At the ML-DD-RSH-CAM with spin-orbit coupling level, triclinic In4NdLa3Sr4O16 in P1 (remark: 4f levels left out) shows a predicted energy band gap of 5.5 eV. At the ML model of an optimally tuned hybrid level, monoclinic Li12P6S14O7 in P21/c shows a predicted energy band gap of 5.5 eV. According to ML-DFT-HSE06, monoclinic U7Bi24AgS48 in Cm has a predicted energy band gap of 1.3 eV. At the ML-DFT-HSE06 level, trigonal Mn8Ti7TaBa14Se46 in P-3m1 shows a predicted energy band gap of 0.0 eV.